monoclinic La6Ag2ON [P2_1/c, No. 14] was studied in ML-r2SCAN+rVV10, where its interband ε2 at 2 eV equals 13.4.